Learned estimates of DFT results for known or invented materials (not first-principles results):

RbZr2OTe2 (space group P-1) by ML-r2SCAN+rVV10 => predicted bandgap energy 0.00 eV
tetragonal barium magnesium disilicate, Cl_O by ML-r2SCAN with HSE06 band edges (remark: further charges may be stable) => E(+/0) - E_VBM 4.95 eV